Approximate values: calculated results with some random noise added.

Entry for P_As at the Al$_{0.5}$Ga$_{0.5}$As/GaAs(001) interface (1.56·10¹⁴ at./cm²): approximate r2SCAN interface segregation energy with respect to a bulk-like site in GaAs = 0.02 eV.
Turning to the O-for-As or O-for-P substitution at the heterointerface of In$_{0.5}$Ga$_{0.5}$P on (001)-oriented GaAs (1.56·10¹⁴ at./cm²), the approximate HSE06 interface segregation energy with respect to a bulk-like site in GaAs amounts to -0.51 eV.
Evaluating the impurity energy at the interface relative to the Si interior for Li as an interstitial at the interface of Si0.5Ge0.5 on Si(110) (1.19×10¹⁴ per cm²) (remark: the alloy is an ordered stand-in) with approximate HSE06 gives about -0.1 eV.
Approximate r2SCAN | Tl substituting for Ge or Si at the Si/Si$_{0.75}$Ge$_{0.25}$(001) interface (0.83·10¹⁴ at./cm²) (remark: the alloy is an ordered stand-in) | impurity energy at the interface relative to the Si interior | about -0.09 eV
Entry for the Si$_{0.75}$Ge$_{0.25}$/Si(001) interface containing Li interstitials (1.69·10¹⁴ at./cm²) (remark: the alloy is an ordered stand-in): approximate HSE06 interface segregation energy with respect to a bulk-like site in Si$_{0.75}$Ge$_{0.25}$ = about 0.03 eV.
This section concerns Cl as an interstitial at the interface of In0.25Ga0.75N on GaN(0001) (2.85×10¹⁴ per cm²), whose interface segregation energy with respect to a bulk-like site in GaN in approximate HSE06 is -1.1 eV.
Q: What is the approximate HSE06 interface segregation energy with respect to a bulk-like site in GaN for In$_{0.25}$Ga$_{0.75}$N on GaN(0001) with F incorporated interstitially at the interface (2.85·10¹⁴ at./cm²)? A: -0.63 eV.
Approximate HSE06 interface segregation energy with respect to a bulk-like site in Al$_{0.25}$Ga$_{0.75}$As for O_As at the Al$_{0.25}$Ga$_{0.75}$As/GaAs(001) interface (1.56·10¹⁴ at./cm²): about 0.0 eV.
Note that the approximate r2SCAN interface segregation energy with respect to a bulk-like site in GaAs for F as an interstitial at the interface of Al0.5Ga0.5As on GaAs(001) (1.56×10¹⁴ per cm²) is about -0.8 eV.
Approximate r2SCAN interface segregation energy with respect to a bulk-like site in In$_{0.5}$Ga$_{0.5}$As for Se_As at the In$_{0.5}$Al$_{0.5}$As/In$_{0.5}$Ga$_{0.5}$As(001) interface (1.44·10¹⁴ at./cm²): 0.09 eV.
The interface segregation energy with respect to a bulk-like site in AlN that approximate r2SCAN assigns to AlN on GaN(0001) with H incorporated interstitially at the interface (2.85·10¹⁴ at./cm²) is about 0.01 eV.
